Properties predicted by machine learning for possibly hypothetical materials (not first-principles results).

With ML-HSE06 hybrid DFT, we obtain for Hf4K2O9 [C2/m, No. 12] a reflectance in the transparent region below the gap of 0.083.
Calculations on Lu3DyS6 [P2_1/m, No. 11] with ML-HSE06 hybrid DFT yield a reflectance in the transparent region below the gap of 0.181.